Estimated by a model fitted to DFT

estimated r2SCAN+rVV10 run on Im-3m Li(100) on Pm-3m HfRu(100) finished: work of separation = 2.63 J/m²
estimated r2SCAN+rVV10 run on tetragonal MnIr(101) with an orthorhombic Cr3C2(100) overlayer finished: work of separation = 4.44 J/m²
estimated r2SCAN+rVV10 run on hexagonal Sc5Si3(0001) with an antifluorite Rh2P(111) overlayer finished: work of separation = 3.28 J/m²
estimated r2SCAN+rVV10 run on cubic Y2O3(110) with a cubic LaPt2(110) overlayer (remark: this method failed a lab check: work of separation) finished: work of separation = 1.66 J/m²
estimated r2SCAN+rVV10 run on hexagonal Ru2B3(10-12) with a WC-type MoP(10-10) overlayer finished: work of separation = 3 J/m²
estimated r2SCAN+rVV10 run on trigonal BaMg2P2(0001) with a fcc Au(100) overlayer (remark: this method failed a lab check: work of separation) finished: work of separation = 1.5 J/m²
estimated r2SCAN+rVV10 run on fcc Ni(111) with a TiSi2(010) [Fddd] overlayer finished: work of separation = 3.93 J/m²
estimated r2SCAN+rVV10 run on C2/m Nb6C5(110) on Ibam Ba2ZnSb2(110) (remark: this method failed a lab check: work of separation) finished: work of separation = 1.54 J/m²
estimated r2SCAN+rVV10 run on Fm-3m HfB12(110) on Immm Li2PdO2(001) (remark: this method failed a lab check: work of separation) finished: work of separation = 1.9 J/m²
estimated r2SCAN+rVV10 run on Au(111)–baddeleyite-type HfO2(111) interface (remark: this method failed a lab check: a work of adhesion's change between two substrates) finished: work of separation = 0.68 J/m²
estimated r2SCAN+rVV10 run on trigonal Sb2Te(0001) with a rhombohedral Y2C(0001) overlayer finished: work of separation = 1.99 J/m²
estimated r2SCAN+rVV10 run on cubic LaZn(111) with a tetragonal V5Si3(101) overlayer finished: work of separation = 2.87 J/m²
estimated r2SCAN+rVV10 run on Fm-3m Al(111) on I4/mmm CaO2(001) (remark: this method failed a lab check: work of separation) finished: work of separation = 7.97 J/m²
estimated r2SCAN+rVV10 run on tetragonal SrO2(001) with a cubic V3Sb(100) overlayer (remark: this method failed a lab check: work of separation) finished: work of separation = 5.51 J/m²
estimated r2SCAN+rVV10 run on Pnma Ni2Si(101) on P63/mmc Tb(10-10) finished: work of separation = 3.64 J/m²
estimated r2SCAN+rVV10 run on P6/mmm ThIr5(10-10) on Pm-3m ZrIr3(110) finished: work of separation = 4.42 J/m²
estimated r2SCAN+rVV10 run on orthorhombic Ba2ZnAs2(010) with a hexagonal AuSn(10-11) overlayer (remark: this method failed a lab check: work of separation) finished: work of separation = 1.16 J/m²
estimated r2SCAN+rVV10 run on tetragonal ZrO2(101) with a hexagonal AlN(0001)A overlayer finished: work of separation = 2.62 J/m²
estimated r2SCAN+rVV10 run on Ga(010) on GeO2(100) (rutile structure) (remark: this method failed a lab check: a work of adhesion's change between two substrates) finished: work of separation = 1.06 J/m²
estimated r2SCAN+rVV10 run on P6/mmm LaZn5(0001) on P2/c InTaO4(010) (remark: this method failed a lab check: work of separation) finished: work of separation = 1.83 J/m²
estimated r2SCAN+rVV10 run on orthorhombic BaPdS2(010) with a D022 NbGa3(001) overlayer (remark: this method failed a lab check: work of separation) finished: work of separation = 0.94 J/m²
estimated r2SCAN+rVV10 run on chalcopyrite-type CuPN2(110) with an orthorhombic Ca2SnO4(010) overlayer finished: work of separation = 1.81 J/m²
estimated r2SCAN+rVV10 run on perovskite CaSnO3(001) with an orthorhombic BaTiO3(010) overlayer finished: work of separation = 2.72 J/m²
estimated r2SCAN+rVV10 run on I4/mmm ZrAl3(001) on Pnma BaCu2Se2(001) (remark: this method failed a lab check: work of separation) finished: work of separation = 2.06 J/m²